Estimates for ideal, clean interfaces

According to ML-estimated r2SCAN+rVV10, K(110) in contact with Nb-ended Nb2AlC(0001) (remark: this method has passed no lab check, and failed one on pairs that react) has a work of separation of 1 J m-2.

At the ML-estimated r2SCAN+rVV10 level, Im-3m Ta(110) grown on Im-3m Na(100) shows a work of separation of 1.2 J m-2.

At the ML-estimated r2SCAN+rVV10 level, Pm-3m SrTl(111) grown on Pna21 CdP2(110) (remark: this method failed a lab check: work of separation) shows a work of separation of 1.3 J m-2.

According to ML-estimated r2SCAN+rVV10, I4/mmm TiGa3(112) grown on P63/mmc Sr(0001) has a work of separation of 1.7 J m-2.

At the ML-estimated r2SCAN+rVV10 level, P213 CoSi(100) grown on P63/mmc VP(10-10) shows a work of separation of 2.8 J m-2.

At the ML-estimated r2SCAN+rVV10 level, P63/mmc PtSb(10-10) grown on Pm-3m HoRh(110) shows a work of separation of 2.1 J m-2.

At the ML-estimated r2SCAN+rVV10 level, Pmmn RuB2(001) grown on P-4m2 AlInAs2(112) [zincblende (110)] (remark: this method failed a lab check: work of separation) shows a work of separation of 1.9 J m-2.

At the ML-estimated r2SCAN+rVV10 level, Fm-3m LiI(110) grown on Pm-3m CsPbBr3(110) shows a work of separation of 0.3 J m-2.